Estimated by a model fitted to DFT

At the ML-estimated r2SCAN+rVV10 level, R3m InSe (0001) deposited on R3c BaB2O4 (11-20) shows a work of separation of 0.29 J/m². At the ML-estimated r2SCAN+rVV10 level, F-43m ScAuSn (110) deposited on Pnma CaTiO3 (100) shows a work of separation of 1.42 J/m². According to ML-estimated r2SCAN+rVV10, Fm-3m Li2O(111) on P-3m1 SrMg2Sb2(0001) has a work of separation of 0.66 J/m². At the ML-estimated r2SCAN+rVV10 level, Fm-3m CoSi2 (110) deposited on R-3 CaSnF6 (01-12) (remark: this method failed a lab check: work of separation) shows a work of separation of 0.73 J/m². According to ML-estimated r2SCAN+rVV10, Immm Na2PtO2 (011) deposited on Cc Cu2SiS3 (010) has a work of separation of 0.6 J/m². At the ML-estimated r2SCAN+rVV10 level, Fm-3m Pd(110) on Cmcm CaTi2O4(021) shows a work of separation of 3.75 J/m². According to ML-estimated r2SCAN+rVV10, Pm-3m Ba3SnO (100) deposited on Pm-3m TaIr3 (100) has a work of separation of 2.79 J/m². At the ML-estimated r2SCAN+rVV10 level, P63/mmc Ru(0001) on I4/mmm MoSi2(101) shows a work of separation of 4.53 J/m². According to ML-estimated r2SCAN+rVV10, Fm-3m GeTe (111) deposited on I41/amd ThSiO4 (100) has a work of separation of 0.48 J/m². According to ML-estimated r2SCAN+rVV10, P4/mmm TiAlN2(110) [rock salt (100)] on Fm-3m Co2FeAl(111) has a work of separation of 2.66 J/m². According to ML-estimated r2SCAN+rVV10, Pnma BaI2(001) on Fd-3m C(111) has a work of separation of 0.55 J/m². At the ML-estimated r2SCAN+rVV10 level, Cc Cu2GeSe3 (010) deposited on Cmce BaSiN2 (010) shows a work of separation of 0.65 J/m². At the ML-estimated r2SCAN+rVV10 level, I4/m Nb5Te4(100) on Pnma Sr3SiO(100) (remark: this method failed a lab check: work of separation) shows a work of separation of 0.66 J/m². According to ML-estimated r2SCAN+rVV10, I4/mmm SrGa4 (112) deposited on Im-3m Mo (110) has a work of separation of 3.03 J/m². According to ML-estimated r2SCAN+rVV10, Pm-3m RuAl (111) deposited on R-3c Ga2O3 (0001) (remark: this method failed a lab check: work of separation) has a work of separation of 2.41 J/m². According to ML-estimated r2SCAN+rVV10, Pt3Sn(111) on HfO2(101) (tetragonal zirconia structure) (remark: this method failed a lab check: a work of adhesion's change between two substrates) has a work of separation of 0.94 J/m².